Estimated by a model fitted to DFT

When Cmcm ScGe(111) on Fm-3m LaMg3(111) is calculated with ML-estimated r²SCAN+rVV10, the work of separation is 1.68 J/m².

We ran ML-estimated r²SCAN+rVV10 on Pca21 PtGeSe(100) on Pbam PbZrO3(001) and found that its work of separation is 1.15 J/m².

We ran ML-estimated r²SCAN+rVV10 on P4/mmm FePt(001) on F-43m BeTe(111)A (remark: this method failed a lab check: work of separation) and found that its work of separation is 2.2 J/m².

When ZnWO₄(110) deposited on CaF₂(111) is calculated with ML-estimated r²SCAN+rVV10, the work of separation is 0.69 J/m².

When Nb₃Au(100) deposited on MgGeP₂(001) is calculated with ML-estimated r²SCAN+rVV10 (remark: this method failed a lab check: work of separation), the work of separation is 3.39 J/m².

We ran ML-estimated r²SCAN+rVV10 on TmTl(111) deposited on NiSb(0001) and found that its work of separation is 2.93 J/m².

We ran ML-estimated r²SCAN+rVV10 on Ta(110) deposited on tetragonal BaTiO₃(210) (remark: this method failed a lab check: work of separation) and found that its work of separation is 2.35 J/m².

When Au(111) deposited on VTc(111) is calculated with ML-estimated r²SCAN+rVV10, the work of separation is 3.26 J/m².